Surrogate-model predictions

Compound; Theory; Remark; Result
Zn(0001)/Si-terminated FeSi-type CoSi(111) interface; ML-r²SCAN+rVV10; this method has passed no lab check, and failed one on pairs that react; interfacial cleavage energy 2.41 J/m2
P-3m1 SiTe2(10-10) on R-3m NaLuS2(0001); ML-r²SCAN+rVV10; this method failed a lab check: work of separation; work of separation (WoS) 0.41 J/m2